Compound	Space group	Method	Energy at which direct absorption first reaches 10 per micrometre [eV]
Al2Te2S	Imm2, no. 44	ML-r2SCAN+rVV10 shifted to the HSE06 gap	3.67
Fr3La3ZrS8	R-3m, no. 166	ML-r2SCAN+rVV10 shifted to the HSE06 gap	3.57